All results below come from a machine-learned surrogate that estimates what the named method would give; none is a calculation or measurement. Some random noise has been added.

According to ML-HSE06, the neutral complex binding energy for one Y atom in place of a host Ga atom in the first coordination shell of an empty O lattice site in crystalline InGaZnO4, with Ga and Zn ordered in rows equals 0.16 eV.
For the defect-pair binding energy of a complex of an adsorbed O atom and a single Sn atom replacing Mo at nearest-neighbour separation in monolayer MoSe2 (remark: all defects neutral), ML-HSE06 yields about 1.15 eV.
For the first-neighbour pair formed by substitutional Ge on the Ca site and a single Hf interstitial in fluorite CaF2, the ML-HSE06 neutral-state binding energy is 2.5 eV.
Entry for the F_O substitutional defect and Au occupying one Si site in adjacent positions in the HfSiO4 (I41/amd) lattice: ML-HSE06 association energy (energy released on pairing, with all species neutral) = 6.14 eV.
Here the binding energy (separated minus paired, all defects neutral) for substitutional Sb on the Ga site and substitutional O on the P site in adjacent positions in the zinc-blende GaP lattice is given by ML-HSE06 as 2.0 eV.
For the nearest-neighbour configuration of Sr substituting for Si and the Ti_i defect in SiC (P63mc), the pair binding strength (energy by which the neutral pair lies below its separate neutral constituents) expected from ML-HSE06 is about 3.8 eV.
For zinc-blende GaAs containing one Au atom in an interstitial position and a vacant Ga site as nearest neighbours, we find the ML-HSE06 binding energy (drop in energy from two distant neutral defects to one neutral pair) to be 3.44 eV.
The ML-HSE06 number for the association energy (energy released on pairing, with all species neutral) of fluorite CeO2 containing B substituting for Ce and the Ce vacancy as nearest neighbours is 0.55 eV.
For the binding energy (neutral pair relative to its separate neutral parts, positive if bound) for an interstitial Mo atom with a single Fe interstitial as its nearest neighbour in β-Ga2O3, the ML-HSE06 value is 1.2 eV.
With ML-HSE06, the defect-defect binding energy for one Zn atom in an interstitial position and Cu substituting for C side by side in diamond (remark: all defects neutral) is 5.5 eV.
